All results below come from a machine-learned surrogate that estimates what the named method would give; none is a calculation or measurement. Some random noise has been added.

For the first-neighbour pair formed by one Al atom in an interstitial position and one Cl atom in an interstitial position in zinc-blende GaAs, ML-HSE06 gives the defect binding energy (pair and separate parts all uncharged, positive means bound) as 0.82 eV.
For Nb occupying one In site in the first coordination shell of Sc at an interstitial site in zinc-blende InP, the binding energy (drop in energy from two distant neutral defects to one neutral pair) at the ML-HSE06 level of theory is 0.86 eV.
The ML-HSE06 prediction for the pair stabilization energy (energy saved by combining two neutral defects into a neutral complex) of a single C atom replacing N paired with W at an interstitial site at nearest-neighbour distance in GaN is 4.1 eV.
The short answer is that the ML-HSE06 defect binding energy (pair and separate parts all uncharged, positive means bound) for Br occupying one O site and a vacancy left by a missing Zn atom in adjacent positions in the ZnO lattice is about 3.36 eV.
ML-HSE06 puts the neutral-pair binding energy (positive when the pair is more stable than its separate neutral parts) for Sr substituting for Ca and Au at an interstitial site on neighbouring sites in fluorite CaF2 at about 0.59 eV.
Density functional theory with ML-HSE06 puts the neutral-state binding energy for a defect pair in diamond with a substitutional Mg atom next to an interstitial S atom at 7.0 eV.
Going by ML-HSE06, the binding energy (separated minus paired, all defects neutral) for a complex of a single B interstitial and substitutional P on the O site at nearest-neighbour separation in SrTiO3 (I4/mcm) should be 3.09 eV.
